A fitted model's guesses for possibly hypothetical materials

Ga2VCo [Fm-3m]; ML-r²SCAN; estimated band-gap energy: 0.00 eV
cubic CdCr2O7 [No. 205]; ML-r²SCAN; estimated band-gap energy: 2.81 eV
rhombohedral BaPb7Er8Te16 [No. 166]; ML-r²SCAN+rVV10 (remark: 4f levels left out); estimated band-gap energy: 0.00 eV
monoclinic Na2Sn2SrO6 [No. 12]; ML-r²SCAN; estimated band-gap energy: 3.21 eV